Properties predicted by machine learning

Within ML-r²SCAN+rVV10, P63/mmc Mg(10-11) on Pnma MgB4(100) (remark: this method failed a lab check) is found to have a work per unit area to separate the interface into two free surfaces of 1.48 J m⁻².
Within ML-r²SCAN, ZnSi₇ (I4̄3m) is found to have a G of 57 GPa.
Within ML-r²SCAN, BaSr₂In₂O₆ (I4mm) is found to have an incompressibility of 103 GPa.
a β-Al₁.₂₅In₀.₂₅Ga₀.₅O₃/β-(AlₓGa₁₋ₓ)₂O₃ (x = 0.75) heterostructure, pseudomorphic on β-In₂O₃(010) was studied in an ML model of a dielectric-dependent hybrid with spin–orbit coupling (remark: this method failed a lab check), where its conduction band offset ΔEc (positive if lower in β-Al₁.₂₅In₀.₂₅Ga₀.₅O₃) equals 0.53 eV.
Ba₂WC₂ (Pnma) was studied in ML-r²SCAN, where its intrinsic resistivity at 300 K equals 88 uOhm cm.
monolayer WSSe (S side down) on Ti3C2Cl2 was studied in ML-r²SCAN+rVV10, where its work of separation without relaxation equals 0.29 J m⁻².
Within ML-r²SCAN+rVV10 with HSE06 band edges, monolayer Bi2Se3 on Pd(110) (remark: this method failed a lab check) is found to have an electron Schottky barrier of -0.43 eV.
Hf₆CrFeCuIr₅ (P4/mmm) was studied in ML-r²SCAN, where its Drude plasma frequency equals 3.75 eV.
Ta₂P₄At₁₃ (011) (P1̄) (from the bulk band edges) was studied in ML-r²SCAN+rVV10, where its valence band maximum below the vacuum level equals 5.24 eV.
a MoS₂(0001) (P6₃/mmc)/GaP(110) (F4̄3m) heterostructure was studied in ML-r²SCAN+rVV10 with HSE06 band edges, where its valence band offset ΔEv (positive if lower in GaP) equals 0.14 eV.
The neutral V_{Rh} defect in Ho₆RhSb₂ (P6̄2m) (rhodium-rich environment) was studied in ML-r²SCAN, where its formation energy E_f equals 2.80 eV.
a Ta(100) contact to MoSi₂N₄ monolayer was studied in ML-r²SCAN+rVV10 with HSE06 band edges (remark: this method failed a lab check), where its electron Schottky barrier equals -0.03 eV.
Within ML-r²SCAN+rVV10, BL SiAs (remark: this method failed a lab check) is found to have an energy per unit area required to separate the layers of 0.257 J m⁻².
a Nb(100) contact to MoTe₂ monolayer was studied in ML-r²SCAN+rVV10, where its work of separation without relaxation equals 1.92 J m⁻².
Within ML-r²SCAN+rVV10, Pm-3m ScRh3(111) on P4/mmm K2PdCl4(100) (remark: this method failed a lab check) is found to have a work per unit area to separate the interface into two free surfaces of 0.73 J m⁻².
Within ML-r²SCAN, C₂Ru₂O₇ (Fd3̄m) is found to have an electron effective mass of 2.33 m_e.
The N_{O} defect in barium hexatitanate (P1̄) was studied in an ML model of the study of a defect (r²SCAN, against HSE06's band edges) (remark: further charges may be stable), where its defect formation energy at mid-gap under the most favorable growth conditions equals 2.14 eV.
AgHg₂InTe₄ (P4̄2m) was studied in ML-r²SCAN+rVV10, where its estimated VBM–CBM gap equals 0.00 eV.
Hf₃Sb₃Mo₃C₈ (P31m) was studied in ML-r²SCAN, where its estimated VBM–CBM gap equals 0.00 eV.
YF3 (P63/m) was studied in ML-HSE, where its estimated VBM–CBM gap equals 10.33 eV.
Within ML-HSE, Ba₂Sr₃As₃ (P4̄) is found to have an estimated VBM–CBM gap of 0.13 eV.
a-SiO₂/(Ba,Gd)Ox/a-HfO₂ (Ba:Gd = 50:50 in the interlayer) was studied in ML-r²SCAN (remark: a learned potential made the glass; this method failed a lab check; the HfO2 is largely crystalline), where its threshold voltage shift equals -0.970 V.
Within ML-HSE, the Sn_{In} defect in BaIn₂O₄ (Fd3̄m) (remark: further charges may be stable) is found to have a transition level ε(+/0) measured from the VBM of 3.14 eV.
Within ML-r²SCAN+U, Fe₆NiSb₂O₁₃ (P2₁) is found to have a formation energy per atom of -1.58 eV atom⁻¹.